Surrogate-model predictions

An Al atom occupying a B site beside substitutional Al on the B sublattice in cubic BAs (space group F-43m) was studied in ML-estimated HSE06, where its binding energy in the neutral charge state equals -0.14 eV.
Within ML-r2SCAN, Sr_Ga bound to a nearest-neighbour Ga vacancy in charge state -4 in Ga2O3 (β-phase) is found to have a long-range migration barrier of 2.27 eV.
Interstitial C next to interstitial vanadium (V, which isn't a vacancy) in monoclinic HfO2 (space group P21/c) was studied in estimated HSE06, where its binding energy (positive if bound) for neutral defects equals 2.47 eV.
A S atom occupying an O site paired with W on the Sn site in cassiterite (SnO2) was studied in ML-HSE06, where its fixed-charge binding energy (q = +6) equals -1.92 eV.
Ag in place of one Al atom next to a N atom occupying an O site in α-Al2O3 was studied in estimated HSE06, where its fixed-charge binding energy (q = +2) equals 3.06 eV.
Beryllium hopping via vacancies in ZrO2 (space group P42/nmc) (tetragonal, on Zr's site, paired with a vacancy of Zr, charge -6) was studied in ML-r2SCAN, where its kinetic barrier to long-range diffusion equals 2.23 eV.
Within ML-HSE06, the Sr_In-Cl_i complex in bixbyite In2O3 (space group Ia-3) (remark: shallow levels aren't counted) is found to have a transition level below conduction band (+1/0) of 2.19 eV.
Within estimated HSE06, a F interstitial paired with an extra, interstitial Fe atom in wurtzite GaN is found to have a binding energy associated with F_i(-1) + Fe_i(+1) → F_i–Fe_i(0) of 0.95 eV.